1. monoclinic ordered Bi2Se2.5S0.5 (C2/m): ML-r2SCAN+rVV10 shifted to the HSE06 gap refractive index at long wavelengths 4.40
2. orthorhombic LaRh2Pd5 (Immm): ML-r2SCAN interband ε2 (1.5 eV) 29.5
3. TiN(001) on ReO3(110) (rhenium trioxide structure): ML-r2SCAN+rVV10 (remark: this method failed a lab check) contact angle 95 degrees
4. rhombohedral K4BaP6O18 (R3c): ML-r2SCAN shifted to the HSE06 gap direct absorption at 589 nm 0.0 per μm
5. Y4Ga5In2 (P2/m): ML-r2SCAN interband ε2 (3 eV) 15.4
6. triclinic SrGe2O5 (P-1): ML-r2SCAN highest polar longitudinal frequency 867 cm-1
7. rhombohedral CoGaF6 (R-3): ML-r2SCAN mean field temperature 23.3 K
8. Sr2GaTi (Amm2): ML-r2SCAN elastic constant (C13) 17 GPa
9. La8In2Si (C2/m): ML-r2SCAN resistivity times mean free path along best axis 25.0 ×10⁻¹⁶ Ω m²
10. tetragonal AgGa3P2Se2 (P-4m2), at 300 K: ML-r2SCAN heat capacity weighted anharmonic linewidth percent of frequency 2.76
11. orthorhombic BaBeTh2N4 (Cmcm): ML-r2SCAN shifted to the HSE06 gap birefringence at 589 nm 0.101
12. Pb2Rh3Cu4 (C2/m): ML-r2SCAN least unscreened plasma energy over polarisations 3.16 eV
13. triclinic ordered Hf0.25Zr0.75O2 (P1), Sc replacing Hf, in the growth that favours it most: ML-r2SCAN with HSE06 band edges (remark: further charges may be stable) formation energy with Fermi level at valence band top (charge +1) 1.05 eV
14. trigonal Ni2V4Ir9 (P-3c1): ML-HSE06 density 17.0 g/cm³
15. Ta3O7F (Cm): ML-r2SCAN total infrared intensity 18233 km/mol
16. orthorhombic BaMgPH (Fdd2): ML-r2SCAN+rVV10 hole mass (along c) 1.44 m_e